Li1 Ni1 Zn1 Zr1 (R3m) / ML-DFT-r2SCAN / plasmonic quality factor −ε_1/ε_2 at 633 nm: 0.05
Ag1 Bi1 In4 Pt8 Zn1 (P21/m) / ML-DFT-r2SCAN / plasmonic quality factor −ε_1/ε_2 at 633 nm: 0.39